At the ML-r²SCAN+rVV10 with HSE06 band edges level, P63/mmc Mo2GaC(0001) on R-3m Bi2Te3(0001) (remark: this method failed a lab check) shows an n-type Schottky barrier height of -0.74 eV.
At the ML-r²SCAN+rVV10 with HSE06 band edges level, MgF2(110) contacted by TaB2(0001), fit 4 (remark: this method failed a lab check) shows an n-type Schottky barrier height of 2.65 eV.
According to ML-r²SCAN+rVV10 with HSE06 band edges, Mg2Si(111) contacted by ScAs(100) (remark: this method failed a lab check) has an n-type Schottky barrier height of 0.39 eV.
At the ML-r²SCAN+rVV10 with HSE06 band edges level, Na4OI2(001) contacted by Ni(111) (remark: this method failed a lab check) shows an n-type Schottky barrier height of 1.33 eV.
According to ML-r²SCAN+rVV10 with HSE06 band edges, CdCl2(0001) contacted by NiTe2(0001) (remark: this method failed a lab check) has an n-type Schottky barrier height of 0.75 eV.
According to ML-r²SCAN+rVV10 with HSE06 band edges, Fm-3m Al(100) on Cmc21 Ag5SbS4(010) (remark: this method failed a lab check) has an n-type Schottky barrier height of 0.62 eV.
At the ML-r²SCAN+rVV10 with HSE06 band edges level, hexagonal MoTe2(0001) contacted by Nb5Si3(100) (remark: this method failed a lab check) shows an n-type Schottky barrier height of 0.39 eV.
At the ML-r²SCAN+rVV10 with HSE06 band edges level, Y3TaO7(010) contacted by LaSe(100), fit 2 (remark: this method failed a lab check) shows an n-type Schottky barrier height of 0.56 eV.